C15H13IN2SbPa in P-1 | ML-HSE06 hybrid DFT | estimated band gap: 2.75 eV
scandium zinc gallium nitride Sc₃Zn₃Ga₂N₇ in P1, #1 | ML-HSE06+D3 | estimated band gap: 3.04 eV
K3V5F16 in P422 | ML-GW (G0W0 from HSE06) | estimated band gap: 2.43 eV
Pt(FH3)2(OH)Cl·H2O in P21/c | ML-HSE06 hybrid DFT | estimated band gap: 4.26 eV
lithium gallium tungsten oxide LiGaW₂O₈ in P2/c, #13 | ML-HSE06 hybrid DFT | estimated band gap: 4.70 eV
strontium gallium tin arsenide Sr₂GaSnAs in P2₁/m, #11 | ML-HSE06 hybrid DFT | estimated band gap: 0.15 eV
Tl₄BeV₅O₁₅Br in P4, #75 | ML-HSE06 hybrid DFT | estimated band gap: 3.07 eV
TaNb₂CuAg₈Te₄S₈ in P1̄, #2 | ML-HSE06 hybrid DFT | estimated band gap: 1.79 eV
francium cadmium arsenide FrCdAs in P4/nmm, #129 | ML-HSE06 hybrid DFT | estimated band gap: 0.53 eV
ZrTiPb intermetallic in F4̄3m, #216 | ML-HSE06 hybrid DFT | estimated band gap: 0.05 eV
Ni2SbAs3 in Pm | ML-HSE06 hybrid DFT | estimated band gap: 0.00 eV
neptunium tin bromide NpSnBr₆ in C2/m, #12 | ML-HSE06 hybrid DFT | estimated band gap: 1.69 eV